compound; space group; system; functional; E_form [eV]
monoclinic B₉Cd₂N₉; P2/m; neutral Vac_N center, N-rich chemical potentials; ML-r2SCAN; 6.70
Cu2Ir2Be; C2/c; neutral Cu vacancy, Cu-rich; ML-r2SCAN; 1.22
tetragonal In₃Ni₂; I4/mmm; neutral Vac_Ni center, Ni-rich chemical potentials; ML-r2SCAN; 0.24
tetragonal Cu₅Pt₄; I4/mmm; neutral Vac_Cu center, Cu-rich chemical potentials; ML-r2SCAN; 1.12
tetragonal Ag₄CuGa₄; I4/mmm; neutral Vac_Ga center, Ga-rich chemical potentials; ML-r2SCAN; 0.04
triclinic BaBi₆O₂₀P₄; P1̄; neutral Vac_O center, O-rich chemical potentials; ML-r2SCAN; 4.08
orthorhombic NbO₁₂Se₃Sr₄; Cmmm; neutral Vac_O center, O-rich chemical potentials; ML-r2SCAN; 2.11
rhombohedral AsPdTl₂; R3m; neutral Vac_As center, As-rich chemical potentials; ML-r2SCAN; 0.89